EuSc2S4 (space group Pnma) by ML-DFT-r2SCAN -> hydrostatic pressure coefficient of the energy gap -22 meV/GPa
Sr2Si3SnTe6S16 (space group Pmc2_1, orthorhombic) by ML-r2SCAN+rVV10 -> hydrostatic pressure coefficient of the energy gap -61 meV/GPa
ZnSrF4 (space group P-1, triclinic) by ML-r2SCAN+U -> hydrostatic pressure coefficient of the energy gap 27 meV/GPa